Estimates, from a fitted model

Columns: ML-estimated melting point [K]; ML-estimated thermal conductivity [W/(m K)]; ML-estimated Debye temperature θ_D [K]
K₈O₆Zr | 1300 1.73 325
KPd | 840 50 164
Ce₃Pt (Pnma) | 1200 1.76 141
MgGe | 980 14.8 347
Sc2Cu | 1200 12.0 317
PdCl₄ | 390 3.26 166
Ti₀.₈₆Mn₂.₁₄ | 1600 8.8 451
TbCe₂ | 1000 7.6 135
TbP₂S₆ | 1100 1.68 233
CdI₃Rb | 660 0.372 115
Cs9Ce3Sn2F26 | 1100 0.82 203
KLiN₂O₆ | 570 1.69 312
Na₂BiI₂Cl₃ | 700 0.440 146
SbInTe₃ (R3̄m) | 820 0.52 150
Sr₂PBr (R3̄m) | 1700 2.01 245
SrHo₂Te₄ | 1700 1.17 184
GeGa₂ | 460 36.3 288
Cl₀.₇₅F₀.₂₅S | 230 1.17 150
ZrIn₂Pt | 1700 14.4 268
Rb2Nd7 | 930 7.3 117
CsBaF₃ | 1300 1.55 220
Sn5Pt3 | 1200 26.1 204
Na₃DyF₆ | 1200 2.44 365
Ta₆Ti₄Cu₂Ni₅ | 1700 12.2 313